Estimates, from a fitted model

Columns: ML-estimated linear thermal expansion coefficient [10⁻⁶ K⁻¹]; ML-estimated average atomic volume [Å³]
Pb0.57Cd0.43Te, 17.3 32.1
ScFeAs6Pb9O27, 11.9 14.93
TlBiAs2O8, 9.3 13.44
Yb2S0.15O2.85, 8.9 14.39
SrSi2B12, 5.1 9.89
P0.5336V0.3864Sb0.92O4, 9.8 13.14
CdAgSb, 21.5 23.0
La2S6W, 11.7 23.1
YbH3, 19.8 9.41
BaZnS2, 15.5 24.4
GeTe5H11C3, 23.4 16.98
Al1.996V0.004SiO5, 7.7 10.23
Ti3PbSe8, 15.9 23.1
Ba2GeO6Sn, 10.0 13.35
Al2Be3Ge6O18, 0.8 12.03
Ca3V2Co7O18, 9.7 11.19
Bi3Br4, 28.2 34.7
Cd2Al0.6994Ag0.0216O0.159, 23.4 20.1
Ge2Pd6N, 14.9 13.65
In0.9Cd0.1Te [#225], 20.7 30.3
Gd2Hf2Mo4O19, 5.8 15.06
BaHfAs2 [#140], 11.6 27.0
NaReO2F4 [#113], 29.2 14.67
AlNb2Ru, 7.6 15.99
Be3Ga2Si6O18, 0.5 11.71
Sr3Mg0.9Mn0.1SnO6, 11.1 13.92
CoPH5BrO5 [#62], 18.6 10.98
As0.8Sb0.2, 13.2 23.4
Ca3Si3S12P2, 13.4 22.0
ScZnSi, 12.8 17.06
CsH2As3O9, 18.1 13.98
CeGaNi4, 12.0 14.16